- Ba2ZnBiSb in Pmn21: ML-r2SCAN+rVV10 shifted to the HSE06 gap refractive index for 589 nm light polarised parallel to the c-axis 4.05
- monoclinic C30H30O6S2 in C2, #5: ML-r2SCAN shifted to the HSE06 gap + spin-orbit coupling refractive index for 589 nm light polarised parallel to the c-axis 1.78
- MgZnSiO4 in Cmcm: ML-r2SCAN shifted to the HSE06 gap refractive index for 589 nm light polarised parallel to the c-axis 1.74
- CsSr6AsPbO9 in P3: ML-r2SCAN shifted to the HSE06 gap refractive index for 589 nm light polarised parallel to the c-axis 2.00
- rhombohedral Sc2AgO2Cl in R-3m, #166: ML-r2SCAN shifted to the HSE06 gap refractive index for 589 nm light polarised parallel to the c-axis 2.81
- orthorhombic Sb2CuScSe5 in Cmc2_1, #36: ML-r2SCAN shifted to the HSE06 gap + spin-orbit coupling refractive index for 589 nm light polarised parallel to the c-axis 4.29
- tetragonal Rb4BaH6 in P4_2/mnm, #136: ML-r2SCAN+rVV10 shifted to the HSE06 gap refractive index for 589 nm light polarised parallel to the c-axis 1.70
- monoclinic Rb2Hg2IrO6 in P2_1, #4: ML-r2SCAN shifted to the HSE06 gap refractive index for 589 nm light polarised parallel to the c-axis 2.33
- CaFeAtO6 in P312: ML-r2SCAN+U shifted to the HSE06 gap refractive index for 589 nm light polarised parallel to the c-axis 2.12
- orthorhombic HfSiSe4 in Cmc2_1, #36: ML-r2SCAN+rVV10 shifted to the HSE06 gap refractive index for 589 nm light polarised parallel to the c-axis 3.38
- orthorhombic Gd6SiTeN2O10 in Cmc2_1, #36: ML-r2SCAN shifted to the HSE06 gap refractive index for 589 nm light polarised parallel to the c-axis 2.18
- hexagonal ScBeCCl in P6_3mc, #186: ML-r2SCAN shifted to the HSE06 gap + spin-orbit coupling refractive index for 589 nm light polarised parallel to the c-axis 2.68
- C10H12FSbO3 in P21: ML-r2SCAN+rVV10 shifted to the HSE06 gap refractive index for 589 nm light polarised parallel to the c-axis 1.79
- FrSc2F7 in Cmmm: ML-r2SCAN shifted to the HSE06 gap refractive index for 589 nm light polarised parallel to the c-axis 1.54
- C12H8Br2NiN4 in Pnnm: ML-r2SCAN+rVV10 shifted to the HSE06 gap refractive index for 589 nm light polarised parallel to the c-axis 1.88
- AlMoSbO6 in P42nm: ML-r2SCAN shifted to the HSE06 gap refractive index for 589 nm light polarised parallel to the c-axis 2.37